{"compound": "cubic VNi₃", "space_group": "Pm-3m", "method": "ML-r²SCAN", "ε_2^inter(2 eV)": 44.6}
{"compound": "rhombohedral Mg₁₂TeSe₉O₂", "space_group": "R3m", "system": "at T = 300 K", "method": "ML-r2SCAN+rVV10", "LTC along the c-axis [W m-1 K-1]": 4.3}
{"compound": "Fm-3m BaS(100) on F-43m CdTe(110)", "method": "ML-r2SCAN+rVV10 with HSE06 band edges", "CBO (BaS − CdTe) [eV]": 0.87}
{"compound": "cubic CoRh₂S₄", "space_group": "Fd-3m", "method": "ML-HSE", "sub-gap reflectivity R": 0.305}
{"compound": "orthorhombic Tb₇TiNb₃Ni₁₄Pd₇", "space_group": "Cmmm", "method": "ML-r²SCAN", "total DOS at the Fermi energy [per eV per atom]": 0.497}
{"compound": "monoclinic Ga₄Fe₄Cu₂Ni₆B₂N", "space_group": "C2/m", "method": "ML-r²SCAN", "mean imaginary dielectric constant ε₂ due to interband transitions at wavelengths of 800 to 2500 nm": 40.4}
{"compound": "triclinic ScTiBi₃SO₇", "space_group": "P-1", "method": "ML-r²SCAN", "predicted ∂E_g/∂(ln V) [eV]": 1.93}
{"compound": "monoclinic ordered Mg₀.₅Zn₀.₅Se", "space_group": "Cm", "system": "at T = 300 K", "method": "ML-r²SCAN", "thermal-conductivity-weighted median phonon group velocity [km s⁻¹]": 2.23}
{"compound": "cubic AgSbF₆", "space_group": "Fm-3m", "method": "ML-r²SCAN", "elastic constant C12 [GPa]": 17}
{"compound": "triclinic Sr₁₇Ca₃Zn₆O₂₇", "space_group": "P-1", "system": "at T = 300 K", "method": "ML-r²SCAN", "median mean free path (MFP) of heat-conducting phonons [nm]": 38}
{"compound": "tetragonal Nb₆Zn₄Ga₃Pd₂Pt₂₁", "space_group": "P4/mmm", "method": "ML-r²SCAN", "optical reflectivity R at 550 nm [%]": 59.1}
{"compound": "cubic La₄RhAl₁₂", "space_group": "Im-3m", "method": "ML-r²SCAN", "plasmonic quality factor −ε_1/ε_2 at 633 nm": 0.06}
{"compound": "tetragonal ordered AgGa₀.₅Al₀.₅Te₂", "space_group": "I-4", "system": "Pd at the Ga position (Pd_Ga), defect formation energy minimized over growth conditions", "method": "ML-r2SCAN+rVV10 with HSE06 band edges", "remark": "further charges may be stable", "formation energy in the 0 charge state with the Fermi level at the valence band maximum [eV]": 1.43}
{"compound": "KRhF4", "space_group": "P-1", "method": "ML-r2SCAN shifted to the HSE06 gap", "refractive index in the long-wavelength limit": 1.64}
{"compound": "tetragonal ordered SrCd₀.₅Zn₀.₅Bi₂", "space_group": "I-4m2", "method": "ML-r2SCAN+rVV10", "DOS at E_F with SOC [per eV per atom]": 0.177}
{"compound": "orthorhombic SrZnRh", "space_group": "Imma", "method": "ML-r²SCAN", "elastic constant C11 [GPa]": 124}
{"compound": "tetragonal Sr₆Li₅Ir₃Pd₅", "space_group": "P4mm", "method": "ML-r²SCAN", "binding energy per atom relative to free atoms (SOC included) [eV/atom]": 3.48}
{"compound": "orthorhombic Sr₂RhPtSn₄", "space_group": "Amm2", "method": "ML-r²SCAN", "elastic constant C66 [GPa]": 58.9}
{"compound": "monoclinic Si₃MoAuS₂O₁₄", "space_group": "P2₁", "method": "ML-r²SCAN", "band gap pressure coefficient [meV/GPa]": 8}
{"compound": "tetragonal FeCo₄Be₅", "space_group": "P4/mmm", "method": "ML-r²SCAN", "optical reflectivity R at 450 nm [%]": 50.3}
{"compound": "hexagonal Hf₅In₂B₈", "space_group": "P-6m2", "method": "ML-GGA-PBEsol", "Young's modulus E [GPa]": 257}
{"compound": "tetragonal Au₂Pd₂Sb", "space_group": "I4/mmm", "method": "ML-r²SCAN", "ε_2^inter(0.75 eV)": 38.3}
{"compound": "monoclinic Sr₃Ge₃PRuO₁₄", "space_group": "C2/c", "method": "ML-r²SCAN", "negative ratio of transverse to axial strain": 0.309}
{"compound": "hexagonal Sc₆ZnSn₂", "space_group": "P-62m", "method": "ML-r²SCAN", "optical reflectivity R at 450 nm [%]": 41.5}